formula & theory & valence offset (film less substrate) [eV] \\
\hline
KBiS$_2$ (11$\bar{2}$0) grown on ilmenite-type CaSnO$_3$ (0001) & ML-r2SCAN+rVV10 with HSE06 band edges & 2.00 \\
KrF$_2$ (112) grown on Si (110), fit 2 & ML-r2SCAN+rVV10 with HSE06 band edges & -2.49 \\
SrSnO$_3$ (010) grown on MnO$_2$ (110) & ML-r2SCAN+rVV10 with HSE06 band edges & -0.28 \\
ZnAl$_2$O$_4$ (100) grown on ScPdSb (110) & ML-r2SCAN+rVV10 with HSE06 band edges & -4.21 \\